{"compound": "Zr₃Ni₄As₄", "space_group": "No. 6", "method": "ML-DFT-r2SCAN", "largest sphere-integrated spin magnetic moment [μB]": 0.32}